Estimates, from a fitted model

Columns: ML-estimated average atomic volume [Å³/atom]; ML-estimated formation enthalpy [eV/atom]
Re-Mn compound ReMn 13.20 -0.01
Fe2ZnP2H2O9 10.43 -1.98
K2PrGaSi4O12 14.53 -3.05
Ba3MoAs4 30.8 -0.95
Rb2Hg3C8N8O8 16.10 -0.46
Sr5S3O12 14.41 -2.68
BaNiFeF7 (barium nickel iron fluoride) 13.26 -2.96
Bi2Ni 23.3 -0.02